compound	space group	case	functional	remark	result
La	No. 194	dilute-limit F incorporation	ML-r²SCAN	-	heat of solution from its element -3.2 eV
Ba3PdZrSe4S2	Cc	La on Ba's site	an ML model of the study of a defect (r2SCAN, against HSE06's band edges, with one trapped carrier's self-interaction removed)	further charges may be stable	defect's formation energy in mid-gap, under the growth that favours it 0.4 eV
Al2GaAs3	No. 119	(Ga_Al + Al_Ga) defect complex, charge: 0	ML-r2SCAN+rVV10	-	energy to exchange two nearby atoms 0.0 eV
(101)-oriented HfMnGe surface	No. 62	-	ML-r²SCAN	-	work function 3.8 eV